an ML model of a learned potential gives Si$_{19}$As$_{18}$Se$_{63}$ glass a density of 3.51 g/cm3.
an ML model of a learned potential gives amorphous Si86Ag10Ta4 oxide a density of 2.59 g/cm3.
an ML model of a learned potential gives Ga$_{17}$Se$_{17}$S$_{66}$ glass a density of 2.84 g/cm3.
an ML model of a learned potential gives Si$_{5}$As$_{46}$Sb$_{12}$Te$_{6}$Se$_{31}$ glass a density of 4.59 g/cm3.